1. P4/nmm BaZrN2(001) on I-42d AgGaS2(101), fit 2: ML-r²SCAN+rVV10 with HSE06 band edges VBM of the film relative to the substrate 1.33 eV
2. CuCl (110)/RhF3 (10-14) interface: ML-r²SCAN+rVV10 with HSE06 band edges VBM of the film relative to the substrate 0.82 eV
3. As2Te3 (001)/Ge (111) interface: ML-r²SCAN+rVV10 with HSE06 band edges VBM of the film relative to the substrate -0.32 eV
4. As2Te3 (001)/InPO4 (011) interface: ML-r²SCAN+rVV10 with HSE06 band edges VBM of the film relative to the substrate 3.07 eV
5. PtS (001)/MgSe (100) interface: ML-r²SCAN+rVV10 with HSE06 band edges VBM of the film relative to the substrate -0.16 eV
6. SiO2 (001) [P4_12_12]/Cu3VSe4 (100) interface: ML-r²SCAN+rVV10 with HSE06 band edges VBM of the film relative to the substrate -3.24 eV
7. ZnGa2Te4 (100)/CsF (100) interface: ML-r²SCAN+rVV10 with HSE06 band edges VBM of the film relative to the substrate 1.20 eV
8. ThNiSn (100)/SiO2 (001) [I-42d] interface: ML-r²SCAN+rVV10 with HSE06 band edges VBM of the film relative to the substrate 4.95 eV
9. P-3m1 SnS2(0001) on I-42d AgGaTe2(103): ML-r²SCAN+rVV10 with HSE06 band edges VBM of the film relative to the substrate -1.77 eV
10. BaTe (100)/FeSe2 (010) interface, coincidence cell 2: ML-r²SCAN+rVV10 with HSE06 band edges VBM of the film relative to the substrate -0.17 eV
11. AlN (10-10)/Ca4Sb2O (001) interface: ML-r²SCAN+rVV10 with HSE06 band edges VBM of the film relative to the substrate -2.67 eV
12. Amm2 KNbO3(100) on F-43m BeSe(110): ML-r²SCAN+rVV10 with HSE06 band edges VBM of the film relative to the substrate -1.60 eV
13. SrTiO3 (100)/ZnO (11-20) interface: ML-r²SCAN+rVV10 with HSE06 band edges VBM of the film relative to the substrate -0.09 eV
14. F-43m BeSe(110) on F-43m LiAlGe(110): ML-r²SCAN+rVV10 with HSE06 band edges VBM of the film relative to the substrate -2.02 eV
15. tetragonal GeO2 (101)/Sb2Te2Se (0001) interface: ML-r²SCAN+rVV10 with HSE06 band edges VBM of the film relative to the substrate -3.49 eV
16. hexagonal BN (0001)/GaAs (100) interface, coincidence cell 2: ML-r²SCAN+rVV10 with HSE06 band edges VBM of the film relative to the substrate -2.49 eV
17. CdF2 (110)/NaI (110) interface: ML-r²SCAN+rVV10 with HSE06 band edges VBM of the film relative to the substrate -3.50 eV
18. Mg2NF (001)/SrMnO3 (100) interface: ML-r²SCAN+rVV10 with HSE06 band edges VBM of the film relative to the substrate 0.42 eV
19. I41/a SrWO4(101) on P4/nmm LaSF(101), fit 2: ML-r²SCAN+rVV10 with HSE06 band edges VBM of the film relative to the substrate -2.00 eV
20. BaF2 (111)/SrNiF6 (11-20) interface: ML-r²SCAN+rVV10 with HSE06 band edges VBM of the film relative to the substrate 1.33 eV
21. F-43m CdS(100) on P41212 TeO2(101): ML-r²SCAN+rVV10 with HSE06 band edges VBM of the film relative to the substrate 1.04 eV
22. CoO (100)/AgInS2 (110) interface: ML-r²SCAN+rVV10 with HSE06 band edges VBM of the film relative to the substrate 0.09 eV
23. I4/mmm Sr3Ti2O7(001) on Cc Ga2Se3(010): ML-r²SCAN+rVV10 with HSE06 band edges VBM of the film relative to the substrate -1.70 eV
24. LaOF (101)/HfS2 (0001) interface: ML-r²SCAN+rVV10 with HSE06 band edges VBM of the film relative to the substrate 0.12 eV
25. ZnF2 (100)/AlNbO4 (001) interface: ML-r²SCAN+rVV10 with HSE06 band edges VBM of the film relative to the substrate -1.53 eV
26. CaCN2 (11-20)/SmSI (0001) interface: ML-r²SCAN+rVV10 with HSE06 band edges (remark: 4f levels left out) VBM of the film relative to the substrate 1.61 eV
27. CaTe (100)/cubic ZrO2 (111) interface, coincidence cell 2: ML-r²SCAN+rVV10 with HSE06 band edges VBM of the film relative to the substrate 3.31 eV
28. P-3m1 SnSe2(0001) on C2/c V2S5(110): ML-r²SCAN+rVV10 with HSE06 band edges VBM of the film relative to the substrate -0.46 eV
29. SrCN2 (01-12)/BaCu4S3 (011) interface: ML-r²SCAN+rVV10 with HSE06 band edges VBM of the film relative to the substrate -1.51 eV
30. TiPtGe (110)/As2Te3 (201) interface: ML-r²SCAN+rVV10 with HSE06 band edges VBM of the film relative to the substrate 0.05 eV
31. R-3c TeO3(01-12) on Pna21 ZnSiN2(010): ML-r²SCAN+rVV10 with HSE06 band edges VBM of the film relative to the substrate -1.31 eV
32. CaSc2O4 (100)/SnSe2 (0001) interface: ML-r²SCAN+rVV10 with HSE06 band edges VBM of the film relative to the substrate 0.26 eV